Estimates from a network trained on simulations for materials that may not exist:

Within ML-r²SCAN, Bi3InC4 [#65] is found to have a Pugh ratio (K/G) of 1.99.
Ba2AgZnSn2 [#187] was studied in ML-r²SCAN, where its volume equals 32.4 Å³/atom.
LiInGeF6 [P-31c] was studied in ML-r²SCAN, where its in-plane electron effective mass m*_ab equals 0.79 m_0.
Within ML-r²SCAN, Mn3Zn4Ga2 [#12] is found to have an interband ε_2 at 5 eV of 9.5.
Within ML-r²SCAN, Pt2ZnIn [#123] is found to have a mean ε2 over 800–2500 nm (interband only, no Drude term) of 14.8.
Within ML-r2SCAN+rVV10, Mg2ScZn2BiO [#2] is found to have a c_v at 298 K of 0.356 J/(g K).
Na2TaNbO6 [#146] was studied in ML-r²SCAN, where its largest shear component of the piezoelectric strain tensor equals 85 pC/N.
Within ML-r2SCAN+rVV10, P-3m1 TiSe2(0001) on P-4m2 InGaSb2(001) [zincblende (100)] is found to have a smallest cross-interface atomic separation of 2.78 Å.